Machine-learning estimates, not calculations

[ML-predicted r²SCAN] SiC (F-43m), vanadium migration by the vacancy mechanism, 3C, on C's site, paired with a vacancy of C, charge +2: migration barrier = 5.84 eV
[ML-predicted HSE06] monoclinic HfO2, indium replacing a hafnium atom next to an Y_Hf substitution: defect-pair binding energy for In_Hf(+1) + Y_Hf(0) → In_Hf–Y_Hf(+1) = 0.99 eV
[ML-HSE06] alpha-Al2O3 (R-3c), one Na atom in place of a host Al atom paired with one Si atom in place of a host Al atom at nearest-neighbour distance: reaction energy gain for Na_Al(0) + Si_Al(+1) → Na_Al–Si_Al(+1) = 0.53 eV
[surrogate HSE06] baddeleyite (ZrO2), interstitial Cl next to interstitial Cu (remark: shallow levels aren't counted): position of the +1/0 level above the VBM = 3.33 eV
[ML-HSE06] α-quartz SiO2, vacancy of O next to interstitial Be (remark: shallow levels aren't counted): (+4/+2) level measured from the valence band maximum = 1 eV